Estimates, from a fitted model

# ML-estimated enthalpy of formation from the elements [eV/atom]; ML-estimated linear thermal expansion coefficient [10⁻⁶/K]
NdSeCl: -2.39 15.3
AuAs2: -0.02 12.9
Ga4NiY: -0.56 15.4
CeSi2O6: -3.31 5.2
SmFe0.7Co0.3O2.982 [Pnma]: -2.78 9.6
Tc4Lu2O17: -2.00 15.1
Ag2Bi: 0.06 21.0
NiSb2Se4: -0.30 15.7
Zn22Sm3: -0.30 18.2
ZrN0.9216P0.0384: -1.90 8.3
Ti3Gd2Li2O10: -3.31 12.0
Ti10Ba11Se31 [I4/mmm]: -1.69 21.2
Cr2YbSi2: -0.46 12.4
AuIrFe7Tb: -0.14 10.5
ZnGe: 0.01 16.9
Pb0.33Cd0.67F2: -2.39 20.1
HfW3: -0.05 5.2
Pb1.8Ba0.2SnPO6.5: -2.02 9.8
CrCl4: -1.09 26.2
Al3RuCe2: -0.62 11.3
SnAgSN: -0.06 8.3
YbCa2: -0.06 23.0
Sr2S2C2: -1.23 14.8
NbMg2Br9: -1.38 29.0
ZnAsH3O5: -1.38 13.3
SnNd4S8: -1.98 12.7
ZnAl2HN3: -1.01 7.2
Ga10Se14O: -0.86 9.9
CePt3: -0.94 10.6
Ho2Se3: -2.10 10.4
NbYBr3Cl5: -1.69 27.6
NbSrF7: -3.61 17.6